Machine-learning estimates, not calculations

{"compound": "K(110) coating on IrO2(110)", "method": "estimated r²SCAN+rVV10", "remark": "this method has passed no lab check, and failed one on pairs that react", "work of separation [J m⁻²]": 1.7}
{"compound": "V2AlC(10-10)/Ag3AsS3(11-20) interface", "method": "estimated r²SCAN+rVV10", "remark": "this method failed a lab check: work of separation", "work of separation [J m⁻²]": 1.41}
{"compound": "Pna21 CdP2(100) on Pna21 MgGeN2(010)", "method": "estimated r²SCAN+rVV10", "work of separation [J m⁻²]": 1.4}
{"compound": "Ce(001) coating on corundum-structured Al2O3(0001)", "method": "estimated r²SCAN+rVV10", "remark": "this method failed a lab check: a work of adhesion's change between two substrates", "work of separation [J m⁻²]": 1.87}